Machine-learning estimates, not calculations

Q: What does ML-predicted HSE06 give for Cd on Al's site next to Ga on Al's site in α-Al2O3 (R-3c)?
A: The binding energy when E_F lies at mid-gap is 0.03 eV.

Task: estimate the ML-HSE06 result for Mn at a site normally held by Ga with Hf at a site normally held by Ga as its nearest neighbour in hexagonal GaN.
Answer: binding energy at E_F = the valence band's top -0.67 eV